| crystal | theory | remark | work of separation [J/m2] |
|---|---|---|---|
| two-layer CrP2S7 | ML-r²SCAN+rVV10 | this method failed a lab check | 0.222 |
| two-layer TiPTe3 | ML-r²SCAN+rVV10 | this method failed a lab check | 0.307 |
| bilayer Nb2Te6I | ML-r²SCAN+rVV10 | this method failed a lab check | 0.309 |
| two-layer KC3H3O3 | ML-r²SCAN+rVV10 | this method failed a lab check | 0.223 |
| bilayer InSiSe3 | ML-r²SCAN+rVV10 | this method failed a lab check | 0.251 |
| bilayer Nb3TeI7 | ML-r²SCAN+rVV10 | this method failed a lab check | 0.259 |
| two-layer SbBiO4 | ML-r²SCAN+rVV10 | this method failed a lab check | 0.481 |
| two-layer TaRuS4 | ML-r²SCAN+rVV10 | this method failed a lab check | 0.364 |
| bilayer TaSe4Tc | ML-r²SCAN+rVV10 | this method failed a lab check | 0.350 |
| two-layer Ta2Se3 | ML-r²SCAN+rVV10 | this method failed a lab check | 0.356 |
| two-layer PdAsS | ML-r²SCAN+rVV10 | this method failed a lab check | 0.458 |
| two-layer Pt2GaSe3 | ML-r²SCAN+rVV10 | this method failed a lab check | 0.501 |
| bilayer Li2Pt(OH)6 | ML-r²SCAN+rVV10 | this method failed a lab check | 0.720 |
| bilayer TaTe4I | ML-r²SCAN+rVV10 | this method failed a lab check | 0.289 |
| two-layer BaNS3 | ML-r²SCAN+rVV10 | this method failed a lab check | 0.257 |
| two-layer PtPHO3 | ML-r²SCAN+rVV10 | this method failed a lab check | 0.386 |
| bilayer TlSiTe3 | ML-r²SCAN+rVV10 | this method failed a lab check | 0.307 |
| two-layer Al2Se3 | ML-r²SCAN+rVV10 | this method failed a lab check | 0.248 |
| two-layer ZrTeS | ML-r²SCAN+rVV10 | this method failed a lab check | 0.283 |
| two-layer V2NiS6 | ML-r²SCAN+rVV10 | this method failed a lab check | 0.356 |
| two-layer V2Te2O7F2 | ML-r²SCAN+rVV10 | this method failed a lab check | 0.795 |
| bilayer MnNiTe4 | ML-r²SCAN+rVV10 | this method failed a lab check | 0.491 |
| two-layer SiCr2Se4 | ML-r²SCAN+rVV10 | this method failed a lab check | 0.330 |
| two-layer HfNI (bulk space group 59) | ML-r²SCAN+rVV10 | this method failed a lab check | 0.277 |
| two-layer BaPtF4 | ML-r²SCAN+rVV10 | this method failed a lab check | 0.348 |
| two-layer Pb3Sb2Te6 | ML-r²SCAN+rVV10 | this method failed a lab check | 0.328 |
| bilayer PSe2 | ML-r²SCAN+rVV10 | this method failed a lab check | 0.276 |
| two-layer P2SO6 | ML-r²SCAN+rVV10 | this method failed a lab check | 0.230 |
| two-layer Na3TeO3(OH) | ML-r²SCAN+rVV10 | this method failed a lab check | 0.332 |
| two-layer NiI2O8 | ML-r²SCAN+rVV10 | this method failed a lab check | 0.502 |
| bilayer MnTe2 | ML-r²SCAN+rVV10 | this method failed a lab check | 0.384 |
| two-layer OsOBr2 | ML-r²SCAN+rVV10 | this method failed a lab check | 0.284 |